Task: estimate the ML-r2SCAN+rVV10 result for Fm-3m Cu(100) on Pnma SrCO3(101) (remark: this method failed a lab check).
Answer: work per unit area to separate the interface into two free surfaces 0.56 J/m²

Q: What does ML-r2SCAN+rVV10 give for P6$_{3}$/m Si$_{3}$N$_{4}$(11-20)/F-43m InP(110) (remark: this method failed a lab check)?
A: The work per unit area to separate the interface into two free surfaces is 1.59 J/m².

Task: estimate the ML-r2SCAN+rVV10 result for I4/mcm W$_{5}$Si$_{3}$(101)/P-4m2 HgCdTe$_{2}$(100) [zincblende (110)], fit 4 (remark: this method failed a lab check).
Answer: work per unit area to separate the interface into two free surfaces 1.76 J/m²

Q: What does ML-r2SCAN+rVV10 give for Pm-3m ScAl$_{3}$(100)/I4$_{1}$/amd NbBO$_{4}$(110), fit 2 (remark: this method failed a lab check)?
A: The work per unit area to separate the interface into two free surfaces is 1.76 J/m².

Task: estimate the ML-r2SCAN+rVV10 result for Pnma Ni$_{2}$Si(100)/Fdd2 PdF$_{4}$(100) (remark: this method failed a lab check).
Answer: work per unit area to separate the interface into two free surfaces 3.98 J/m²

Task: estimate the ML-r2SCAN+rVV10 result for P4/mbm Nb$_{3}$B$_{2}$(110)/Fd-3m Ge(110) (remark: this method failed a lab check).
Answer: work per unit area to separate the interface into two free surfaces 3.48 J/m²

Q: What does ML-r2SCAN+rVV10 give for Fddd TiSi$_{2}$(010)/I4/mmm Bi$_{2}$O$_{2}$Se(112) (remark: this method failed a lab check)?
A: The work per unit area to separate the interface into two free surfaces is 1.58 J/m².

Task: estimate the ML-r2SCAN+rVV10 result for P6$_{3}$/mmc La(0001)/P6$_{3}$mc CdS(0001)A (remark: this method failed a lab check).
Answer: work per unit area to separate the interface into two free surfaces 2.21 J/m²

Q: What does ML-r2SCAN+rVV10 give for P6$_{3}$/mmc Mg(10-10)/I-42m NiSi$_{3}$P$_{4}$(102) (remark: this method failed a lab check)?
A: The work per unit area to separate the interface into two free surfaces is 1.58 J/m².

Q: What does ML-r2SCAN+rVV10 give for Fm-3m Ag(100)/P-43m Cu$_{3}$TaSe$_{4}$(100) (remark: this method failed a lab check)?
A: The work per unit area to separate the interface into two free surfaces is 0.94 J/m².

Q: What does ML-r2SCAN+rVV10 give for P6$_{3}$/mcm Zr$_{5}$Al$_{3}$C(10-10)/P2$_{1}$/m HfSe$_{3}$(001) (remark: this method failed a lab check)?
A: The work per unit area to separate the interface into two free surfaces is 1.84 J/m².

Task: estimate the ML-r2SCAN+rVV10 result for Pbca PdS$_{2}$(001)/I4mm BaSrTi$_{2}$O$_{6}$(100) [perovskite (110)] (remark: this method failed a lab check).
Answer: work per unit area to separate the interface into two free surfaces 0.41 J/m²

Task: estimate the ML-r2SCAN+rVV10 result for I4$_{1}$/a BaMoO$_{4}$(001)/Pnma Ba$_{3}$GeO(010) (remark: this method failed a lab check).
Answer: work per unit area to separate the interface into two free surfaces 0.75 J/m²

Task: estimate the ML-r2SCAN+rVV10 result for Cmcm CrB(010)/Fm-3m Co$_{2}$FeGa(111) (remark: this method failed a lab check).
Answer: work per unit area to separate the interface into two free surfaces 5.49 J/m²

Task: estimate the ML-r2SCAN+rVV10 result for P2$_{1}$/c Ca$_{3}$WO$_{6}$(001)/F-43m BeTe(110) (remark: this method failed a lab check).
Answer: work per unit area to separate the interface into two free surfaces 1.19 J/m²

Q: What does ML-r2SCAN+rVV10 give for F-43m InAs(110) on P21/c XeF4(10-2) (remark: this method failed a lab check)?
A: The work per unit area to separate the interface into two free surfaces is 2.54 J/m².

Q: What does ML-r2SCAN+rVV10 give for F-43m GaP(110) on R3c LiNbO3(11-20) (remark: this method failed a lab check)?
A: The work per unit area to separate the interface into two free surfaces is 0.94 J/m².

Q: What does ML-r2SCAN+rVV10 give for Pnma SrSnO$_{3}$(001)/Fm-3m TiC(100) (remark: this method failed a lab check)?
A: The work per unit area to separate the interface into two free surfaces is 1.90 J/m².

Q: What does ML-r2SCAN+rVV10 give for Fm-3m NaBr(100)/Fm-3m K$_{2}$O(111) (remark: this method failed a lab check)?
A: The work per unit area to separate the interface into two free surfaces is 0.14 J/m².

Q: What does ML-r2SCAN+rVV10 give for Fm-3m MgSe(100)/I4$_{1}$/a BaMoO$_{4}$(001) (remark: this method failed a lab check)?
A: The work per unit area to separate the interface into two free surfaces is 0.84 J/m².

Q: What does ML-r2SCAN+rVV10 give for Fm-3m LaSe(100)/P4/nmm NdOCl(001) (remark: this method failed a lab check)?
A: The work per unit area to separate the interface into two free surfaces is 0.46 J/m².

Task: estimate the ML-r2SCAN+rVV10 result for F-43m YNiSb(110) on Fd-3m Lu2Ti2O7(110), fit 2 (remark: this method failed a lab check).
Answer: work per unit area to separate the interface into two free surfaces 1.06 J/m²

Q: What does ML-r2SCAN+rVV10 give for I-4 ZnIn$_{2}$Se$_{4}$(100)/Pnma Sr$_{3}$SiO(010) (remark: this method failed a lab check)?
A: The work per unit area to separate the interface into two free surfaces is 1.49 J/m².

Task: estimate the ML-r2SCAN+rVV10 result for Pmmn Cu$_{3}$Sn(001)/Pm-3m ScAl$_{3}$(100) (remark: this method failed a lab check).
Answer: work per unit area to separate the interface into two free surfaces 2.22 J/m²